compound & symmetry & method & linear-in-k valence-band spin-splitting parameter [eV Å] \\
\hline
CH3O4SnZn & R-3 & ML-r2SCAN + SOC & 0.000 \\
C10H5ClF2Sn2OPo & P-1 & ML-r2SCAN + SOC & 0.000 \\
TlCaF3 & Pnma & ML-r2SCAN + SOC & 0.000 \\
C12H17NOCa & P-1 & ML-r2SCAN + SOC & 0.000 \\
Na2SrBe(PO4)2 & P21/c & ML-r2SCAN + SOC & 0.000 \\
Cs3OI & Pm-3m & ML-r2SCAN + SOC & 0.000 \\
CdSbO2At & Pmm2 & ML-r2SCAN + SOC & 0.327 \\
Fr2Rb4Be2CuMoO9 & I-42m & ML-r2SCAN + SOC & 0.075 \\
C26H38N4O8P2 & P-1 & ML-r2SCAN + SOC & 0.000 \\
Cs12Na8Ce7Br48 & P-31c & ML-r2SCAN + SOC & 0.000 \\
AgBiCl4 & C2/c & ML-r2SCAN + SOC & 0.000 \\
silicon diphosphide & Pbam & ML-r2SCAN + SOC & 0.000 \\
Ca3PtO4 & I4/mmm & ML-r2SCAN + SOC & 0.000 \\
Mg2Cd9Hg4Se3S12 & I-4m2 & ML-r2SCAN + SOC & 0.107 \\
Ag2CdGeO4 & Pmn2_1 & ML-r2SCAN + SOC & 0.169 \\
Mg2Be7CdTeSe5O4 & C2/c & ML-r2SCAN + SOC & 0.000 \\
RbCa2LuSn4HgTe9 & Cmcm & ML-r2SCAN + SOC & 0.000 \\
F26H10N4S4 & C2 & ML-r2SCAN + SOC & 0.067 \\
ordered BaTe0.5S0.5 & P6_3/mmc & ML-r2SCAN + SOC & 0.000 \\
NaBa4Sb3O & I4/mcm & ML-r2SCAN + SOC & 0.000 \\
Sr2SnSe4 & Pnma & ML-r2SCAN + SOC & 0.000 \\
C12H8Cl2N4Pt & P21/c & ML-r2SCAN + SOC & 0.000 \\
Cs5Li2Sb2I2Cl13 & P21 & ML-r2SCAN + SOC & 0.088 \\
Rb2Ag2ThPo4 & C2/m & ML-r2SCAN + SOC & 0.000 \\